Estimates, from a fitted model

Columns: ML-estimated band gap [electron volts]; ML-estimated shear modulus [GPa]
W0.97Mo0.03S2, 2.07, 42
S0.1Te0.9, 0.54, 15
Cu2AgGeTe4, 0.34, 19
Mo0.8W0.2S2, 1.97, 41
Na2Al2Si2.55Ru0.45O10, 2.88, 70
CdFeTe2, 0.97, 15
NaPSe2, 2.07, 11
K2YFe4BrO8, 1.87, 33